# Estimates from a network trained on simulations for possibly hypothetical materials

Task: estimate the ML-DD-RSH-CAM result for a Li-for-Mg substitution in rhombohedral magnesium titanate (MgTiO3) in R-3 (remark: further charges may be stable).
Answer: E(0/-) - E_VBM 1.8 eV

Q: What does ML-r2SCAN with HSE06 band edges give for a N-for-O substitution in orthorhombic potassium metatitanate (K2TiO3) in Cmcm (remark: further charges may be stable)?
A: The E(0/-) - E_VBM is 2.2 eV.

Task: estimate the ML-HSE06 result for Li on Zn's site in Mg3ZnSi3As6Se in R3 (remark: further charges may be stable).
Answer: E(0/-) - E_VBM 0.2 eV

Task: estimate the ML-r2SCAN+rVV10 with HSE06 band edges result for a C-for-As substitution in tetragonal AlAs2In in I-42d (remark: further charges may be stable).
Answer: E(0/-) - E_VBM 0.0 eV

Task: estimate the ML-r2SCAN with HSE06 band edges result for a Co-for-Sc substitution in hexagonal scandium oxysulfide (Sc2O2S) in P6_3/mmc (remark: further charges may be stable).
Answer: E(0/-) - E_VBM 0.8 eV

Task: estimate the ML-r2SCAN with HSE06 band edges result for Ag on the P site in rhombohedral AgP2Rb5 in R-3m (remark: further charges may be stable).
Answer: E(0/-) - E_VBM 1.4 eV

Task: estimate the ML-DD-RSH-CAM result for Mg on La's site in La2Ag2O2TeSe in P4mm (remark: further charges may be stable).
Answer: E(0/-) - E_VBM 0.0 eV

Q: What does ML-r2SCAN with HSE06 band edges give for a Li-for-Ca substitution in rhombohedral tricalcium phosphate (Ca3(PO4)2) in R-3m (remark: further charges may be stable)?
A: The E(0/-) - E_VBM is 1.3 eV.

Task: estimate the ML-DD-RSH-CAM result for a F-for-Te substitution in orthorhombic Rb2Te3 in Pnma (remark: further charges may be stable).
Answer: E(0/-) - E_VBM 0.7 eV

Q: What does ML-HSE06 give for Cl on O's site in Ag2SO3 in P21/c (remark: further charges may be stable)?
A: The E(0/-) - E_VBM is 2.2 eV.

Q: What does ML-r2SCAN with HSE06 band edges give for a N-for-O substitution in tetragonal BaCu2O2 in I4_1/amd (remark: further charges may be stable)?
A: The E(0/-) - E_VBM is 1.4 eV.

Q: What does ML-HSE06 give for In on Cd's site in CdGeAsP in I212121 (remark: further charges may be stable)?
A: The E(0/-) - E_VBM is 1.3 eV.

Q: What does ML-r2SCAN with HSE06 band edges give for a N-for-O substitution in rhombohedral copper gallium oxide (CuGaO2) in R-3m (remark: further charges may be stable)?
A: The E(0/-) - E_VBM is 0.5 eV.

Q: What does ML-HSE06 give for a F vacancy in orthorhombic H16C23F2 in Amm2 (remark: further charges may be stable)?
A: The E(0/-) - E_VBM is 3.0 eV.

Task: estimate the ML-r2SCAN with HSE06 band edges result for Ti on Nb's site in Nb2Ca3Se8 in Pbam (remark: further charges may be stable).
Answer: E(0/-) - E_VBM 0.2 eV

Q: What does ML-r2SCAN+rVV10 with HSE06 band edges give for Zr on In's site in InAgSe2 in P-421m (remark: further charges may be stable)?
A: The E(0/-) - E_VBM is 1.3 eV.